Approximate values: calculated results with some random noise added.

The transition level ε(−1/−2) measured from the VBM obtained with approximate hybrid DFT (HSE06) for H at an interstitial site next to substitutional Au (H_i–Au_Si) in diamond cubic Si is about 0.94 eV.
Going by approximate DFT (r2SCAN), the segregation energy from bulk Si0.5Ge0.5 for Si0.5Ge0.5 on (001) Si with Ga substitution for either Ge or Si at the interface (areal density 0.84 × 10¹⁴ cm⁻²) (remark: the alloy is an ordered stand-in) should be 0.08 eV.
For H at an interstitial site next to a Zr-for-Y substitution (H_i–Zr_Y) in cubic Y2O3, approximate hybrid DFT (HSE06) gives the metastable transition level ε(+1/0) measured from the VBM as about 1.45 eV.
For substitutional Sb on the As site at the Al0.25Ga0.75As/GaAs(001) interface (areal density 1.56 × 10¹⁴ cm⁻²), the energy change on moving the impurity from the main interface site to the As site in the bulk of Al0.25Ga0.75As at the approximate hybrid DFT (HSE06) level of theory is about 0.04 eV.
The approximate hybrid DFT (HSE06) prediction for the complex binding energy (energy cost of separating the pair) for neutral pair from neutral constituents of H at an interstitial site next to a C-for-N substitution (H_i–C_N) in β-Si3N4 is about 3.64 eV.
Approximate r2SCAN+rVV10 | Ru(0001) on N-ended TaN(0001) (tungsten carbide structure) | work of separation (WoS) | about 4.00 J/m2
Evaluating the transition level ε(+1/−1) measured from the VBM for H at an interstitial site next to a Sn-for-Hf substitution (H_i–Sn_Hf) in m-HfO2 with approximate hybrid DFT (HSE06) gives 4.26 eV.
If you need the Q_d for Va_Cu-mediated Si_Cu diffusion in fcc Cu, approximate DFT (r2SCAN) gives about 2.09 eV.
